Q: What does ML-r2SCAN+rVV10 give for HgCd2Se2S [Imm2]?
A: The mh is 0.7 m₀.